Estimates from a network trained on simulations for possibly hypothetical materials (not calculations):

According to ML-r²SCAN, GaPt₂Co₂Ge in #11 has a K0 of 173 GPa.
According to ML-r2SCAN+U+rVV10, CrLiGe₂O₆ in #148 has a K0 of 114 GPa.
At the ML-r2SCAN+U level, CrVF4 in C2/m shows a K0 of 70 GPa.
According to ML-r²SCAN, GaAu₃Pt₄ in #123 has a K0 of 202 GPa.